Machine-learning estimates, not calculations

| formula | space group | system | method | result |
|---|---|---|---|---|
| HfO2 | P21/c | interstitially diffusing Mn in charge state +1, monoclinic | estimated r2SCAN | activation energy for migration 2.99 eV |
| ZrO2 | P42/nmc | diffusing Na interstitials [+1], tetragonal | estimated r2SCAN | migration energy 2.03 eV |
| C | Fd-3m | Fe in interstitial configuration in charge state 0, diamond-cubic | surrogate r2SCAN | activation energy for migration 1.28 eV |
| Al2O3 | R-3c | migration of interstitial cobalt, corundum, charge 0 | ML-r2SCAN | rate-limiting migration barrier 1.75 eV |
| Cu2O | Pn-3m | Sn in interstitial configuration in the +2 charge state, cuprite | ML-r2SCAN | migration barrier 0.76 eV |
| SrTiO3 | I4/mcm | mobile interstitial Ta carrying total charge +3, tetragonal | surrogate r2SCAN | migration barrier 2.39 eV |
| rutile TiO2 | - | Ba_int carrying total charge +2 | estimated HSE06 | migration energy 1.66 eV |
| Ni | Fm-3m | vacancy-assisted Te on Ni sites (with V_Ni), fcc | ML-predicted r2SCAN | migration barrier 1.39 eV |
| MgO | Fm-3m | B_Mg with a neighbouring V_Mg in the -1 charge state, rock-salt | ML-estimated r2SCAN | diffusion barrier 2.13 eV |
| SiC | - | -4 state of Zn_Si bound to a nearest-neighbour Si vacancy, 4H | ML-predicted r2SCAN | migration barrier 3.53 eV |
| ZnSe | - | interstitial Co atom [+1], zinc-blende | surrogate r2SCAN | migration energy 0.38 eV |
| zinc-blende GaP | - | Ru interstitial, q = +1 | surrogate HSE06 | hopping barrier for long-range diffusion 0.9 eV |
| GeO2 | - | La interstitial, q = +3, rutile | ML-HSE06 | kinetic barrier to long-range diffusion 1.86 eV |
| Y2O3 | - | Cl atom at an interstitial site [-1], bixbyite | ML-HSE06 | activation energy for migration 1.56 eV |
| CaF2 | - | Hf interstitial in charge state +2, fluorite-type | surrogate r2SCAN | kinetic barrier to long-range diffusion 2.07 eV |
| ZnS | - | Sc_Zn bound to a nearest-neighbour Zn vacancy with charge -1, zinc-blende | ML-estimated r2SCAN | hopping barrier for long-range diffusion 1.46 eV |
| Si2N2O | - | Pd atom at an interstitial site, q = +2, orthorhombic | ML-r2SCAN | long-range migration barrier 0.56 eV |
| rhombohedral LaAlO3 | - | N(i) [+5] | ML-estimated HSE06 | rate-limiting migration barrier 2.06 eV |
| wurtzite ZnO | - | N_i^+3 | ML-estimated HSE06 | migration energy 1.46 eV |
| α-quartz SiO2 | - | H_i in the +1 charge state | surrogate HSE06 | energy barrier for diffusion (excluding formation) 0.49 eV |
| wurtzite BeO | - | +3 state of diffusing As interstitials | surrogate r2SCAN | migration barrier 1.97 eV |
| InP | - | Sc_int(+1), zinc-blende | ML-r2SCAN | migration barrier 1.1 eV |
| WS2 | P63/mmc | +3 state of In on interstitial sites, bulk 2H | estimated HSE06 | kinetic barrier to long-range diffusion 1.36 eV |
| CoSi2 | Fm-3m | Si-site Cu with an adjacent Si vacancy, fluorite-type | ML-predicted r2SCAN | migration barrier 1.66 eV |